Approximate values from a learned model for possibly hypothetical materials (not calculations)

[ML-r2SCAN+rVV10] Ca2YSbO6 (P21/c, #14): K0 = 153 GPa
[ML-r2SCAN+rVV10] calcium magnesium aluminum oxide (Ca6MgAl4O13) (P-1, #2): K0 = 113 GPa
[ML-r2SCAN+rVV10] O5B12I3Cu2N (P-1, #2): K0 = 32.0 GPa
[ML-DFT (r2SCAN)] tetragonal BaNi2P4: K0 = 102 GPa